Estimated by a model fitted to DFT

Crystal; Symmetry; Case; Theory; Remark; Result
HfZrO4; Pc; Sr on Zr's site next to Ti on Hf's site, an ordered alloy; ML-predicted DFT-HSE06; shallow levels aren't counted; transition level ε(−2/−3) measured from the VBM 4.18 eV
wurtzite ZnO; P63mc; S on O's site next to interstitial C; surrogate DFT-HSE06; -; E_bind (S_O⁰ + Cᵢ⁺² → (S_O-Cᵢ)⁺², positive = bound) 0.19 eV
monoclinic zirconia; -; vacant O site paired with C incorporated on the Zr sublattice; ML-estimated DFT-HSE06; -; E_bind (Fermi level in the middle of the gap, positive = bound) 1.45 eV
4H-silicon carbide; -; N incorporated on the C sublattice paired with Bi incorporated on the Si sublattice; estimated DFT-HSE06; -; E_bind (Bi_Si⁺¹ + N_C⁺¹ → (Bi_Si-N_C)⁺², positive = bound) -0.47 eV